According to ML-DFT-r2SCAN, the (101) surface of Ga7La24WO32 in P1 has a surface energy of 0.79 J/m^2. According to ML-DFT-r2SCAN, a TlMn$_{2}$O$_{4}$(1 0 0) slab in Pnma has an electron work function of 4.17 eV. At the ML-r²SCAN+rVV10 level, Cs$_{3}$HgCl$_{5}$ in I4/mcm shows an electron band mass of 0.81 mₑ. At the ML-DFT-r2SCAN level, BaPd in P4/mmm shows a shear modulus of 15.6 GPa. At the ML-r²SCAN+rVV10 with HSE06 band edges level, a CuPd(110) coating on layered boron nitride-structured BN(0001) shows an electron Schottky barrier of 3.32 eV. According to ML-DFT-r2SCAN, a Li$_{6}$Zn$_{2}$GaN$_{3}$(21-30) slab in P-31m has a surface energy of 0.60 J/m^2. According to ML-DFT-r2SCAN, AgBiO(SeO$_{4}$) in P6$_{3}$/mmc has a static k value of 20.7. According to ML-r²SCAN with HSE06's shift, amorphous Ta64Al24W12 oxide (remark: a learned potential made the glass; this method failed a lab check) has a predicted band gap energy by the Tauc method of 4.42 eV. At the ML-DFT-r2SCAN level, a $\mathrm{V_{Pd}}^{×}$ center in ScAl$_{2}$Pd$_{3}$ in Immm (Pd-rich) shows an E$_{f}$ of 2.11 eV. According to ML-r²SCAN+rVV10, a Cu(111) coating on Ta-terminated Ta$_{2}$AlC(0001) (remark: this method failed a lab check) has an interfacial work of separation of 4.43 J/m^2. According to ML-HSE06 + SOC, InAs/In0.4375Ga0.5625Sb on GaSb(001) (remark: this method failed a lab check) has a valence band offset E$_{v}$(InAs) − E$_{v}$(In$_{0.4375}$Ga$_{0.5625}$Sb) of -0.73 eV. According to ML-DFT-r2SCAN, amorphous Cu77Al23 oxynitride with 44% N (remark: a learned potential made the glass) has a DC dielectric constant of 13.5. At the ML-r²SCAN+rVV10 level, Sc and Sb on each other's sites in ScSb3Te6 in C2/c (charge: 0) shows a swap energy ΔE$_{swap}$ for two nearby atoms of -0.02 eV. According to ML-DFT-HSE06, the (102) surface of Ra2TlO3F in P4/nmm (from the bulk band edges) has an ionization potential of 4.18 eV. At the ML-DFT-r2SCAN level, TiC on an AlSb(001) substrate shows a γ$_{int}$ of 1.18 J/m^2. According to ML-r²SCAN+rVV10, a-Zr–As–Te (44 at.% Zr, 7 at.% As and 49 at.% Te) (remark: a learned potential made the glass) has a mass density (ρ) of 5.98 g/cc.